All results below come from a machine-learned surrogate that estimates what the named method would give; none is a calculation or measurement. Some random noise has been added.

ML-HSE binding energy (positive if they attract) (between neutral defects) for a fluorine–hafnium defect pair (Fᵢ–Hf_Be) in bromellite (beryllium oxide): 7.50 eV.
With the ML-HSE functional, the association energy (> 0 is attractive) for neutral pair from neutral constituents for a P_{C}-N_{i} pair in cubic diamond (C) works out to about 4.0 eV.
Within ML-HSE, the pair binding energy for an added N atom on top of the layer directly beside a single H adatom in 1L WSe2 (remark: all defects neutral) comes to 1.5 eV.
At the ML-HSE level, the complex binding energy for neutral pair from neutral constituents (positive if bound) for La on B's site next to interstitial Cl in BN (F-43m) is about 1.5 eV.
Using ML-HSE, we find that the binding energy of the complex (neutral defects, energy cost of separating the pair) for a vacancy of O next to Pt on Mg's site in MgO (Fm-3m) is 3.60 eV.
The table lists the ML-HSE binding energy (positive if they attract) (between neutral defects) for interstitial W neighboring a Cl substitutional on O in hafnon (hafnium orthosilicate) as about -0.4 eV.
For W on Al's site next to interstitial Mn in rhombohedral LaAlO3 (R-3c), the ML-HSE binding energy E<sub>b</sub> (neutral defects, positive if bound) is 1.7 eV.
